# Learned estimates of DFT results (not simulated directly)

We ran ML-r2SCAN+rVV10 on a neutral tellurium vacancy (V_{Te}) in CsHoTe₂ (P6₃/mmc) (tellurium chemical potential at its upper limit) and found that its defect formation enthalpy ΔHf is 4.41 eV.
We ran ML-r2SCAN+rVV10 on a neutral As vacancy in AgAsSe3 (Pna21) (As-rich) and found that its defect formation enthalpy ΔHf is 1.35 eV.
When a neutral titanium vacancy (V_{Ti}) in Ti₃Au₂C₂ (R3̄m) (titanium chemical potential at its upper limit) is calculated with ML-r²SCAN, the defect formation enthalpy ΔHf is 4.33 eV.
When a neutral selenium vacancy (V_{Se}) in MgCr₂Se₄ (C2/m) (selenium chemical potential at its upper limit) is calculated with ML-r²SCAN, the defect formation enthalpy ΔHf is 2.89 eV.
When a neutral platinum vacancy (V_{Pt}) in Pt₇S₂ (P2₁/c) (platinum chemical potential at its upper limit) is calculated with ML-r²SCAN, the defect formation enthalpy ΔHf is 0.40 eV.
When a neutral magnesium vacancy (V_{Mg}) in Mg₅Al₉ (R3̄m) (magnesium chemical potential at its upper limit) is calculated with ML-r²SCAN, the defect formation enthalpy ΔHf is 0.71 eV.
We ran ML-r²SCAN on a neutral silicon vacancy (V_{Si}) in Ca₃La₂Zn₃Si₁₂O₃₃ (P1̄) (silicon chemical potential at its upper limit) and found that its defect formation enthalpy ΔHf is 12.44 eV.
We ran ML-r²SCAN on a neutral nickel vacancy (V_{Ni}) in Ti₄Ni₃Co₉ (P6₃/mmc) (nickel chemical potential at its upper limit) and found that its defect formation enthalpy ΔHf is 1.84 eV.